Machine-learning estimates, not calculations

Formula  Case  Functional  Binding energy (positive if they attract) (F_O(+1) + C_i(+4) → F_O–C_i(+5)) [eV]
monoclinic hafnium(IV) oxide  F substitutional on O complexed with a C interstitial (F_O–C_i)  ML-estimated HSE06  -0.95